ML-r²SCAN predicts that a crystalline Au₃Ta/amorphous Al₂O₃ stack (remark: a learned potential made the glass; this method failed a lab check) has an effective metal work function of 4.64 eV.
ML-r²SCAN predicts that largely disordered BeW on amorphous HfO2 (remark: a learned potential made the glass; this method failed a lab check) has an effective metal work function of 3.88 eV.
ML-r²SCAN gives a Mg₃W/amorphous HfO₂ stack (remark: a learned potential made the glass; this method failed a lab check) an effective metal work function of 3.30 eV.
ML-r²SCAN predicts that a crystalline Tc/amorphous ZrO₂ stack, interfacial oxygen 4.5 nm⁻² (remark: a learned potential made the glass; this method failed a lab check) has an effective metal work function of 4.55 eV.
ML-r²SCAN predicts that crystalline TiIrC2 on amorphous ZrO2 (remark: a learned potential made the glass; this method failed a lab check) has an effective metal work function of 4.44 eV.
ML-r²SCAN gives a crystalline TiW/amorphous Al₂O₃ stack (remark: a learned potential made the glass; this method failed a lab check) an effective metal work function of 4.06 eV.
ML-r²SCAN predicts that a crystalline Nb₃Ru/amorphous HfO₂ stack, interfacial oxygen 7 nm⁻² (remark: a learned potential made the glass; this method failed a lab check) has an effective metal work function of 4.20 eV.
ML-r²SCAN predicts that a Ta₃Ca/amorphous ZrO₂ stack (remark: a learned potential made the glass; this method failed a lab check) has an effective metal work function of 3.55 eV.
ML-r²SCAN predicts that a crystalline W₃Zn/amorphous Al₂O₃ stack, interfacial oxygen 4.5 nm⁻² (remark: a learned potential made the glass; this method failed a lab check) has an effective metal work function of 4.52 eV.
ML-r²SCAN predicts that a Mn/amorphous Al₂O₃ stack (remark: a learned potential made the glass; this method failed a lab check) has an effective metal work function of 4.24 eV.
ML-r²SCAN gives a crystalline TcZnC₂/amorphous HfO₂ stack (remark: a learned potential made the glass; this method failed a lab check) an effective metal work function of 4.22 eV.
ML-r²SCAN predicts that a crystalline Ti₃VC₄/amorphous Al₂O₃ stack (remark: a learned potential made the glass; this method failed a lab check) has an effective metal work function of 4.39 eV.
ML-r²SCAN gives a ReMo/amorphous HfO₂ stack (remark: a learned potential made the glass; this method failed a lab check) an effective metal work function of 3.93 eV.
ML-r²SCAN predicts that a crystalline V₃Ta/amorphous HfSiO₄ stack, interfacial oxygen 2 nm⁻² (remark: a learned potential made the glass; this method failed a lab check) has an effective metal work function of 4.10 eV.
ML-r²SCAN predicts that crystalline Ta3PtN4 on amorphous ZrO2 (remark: a learned potential made the glass; this method failed a lab check) has an effective metal work function of 4.49 eV.
ML-r²SCAN gives an AlTl/amorphous ZrO₂ stack (remark: a learned potential made the glass; this method failed a lab check) an effective metal work function of 3.65 eV.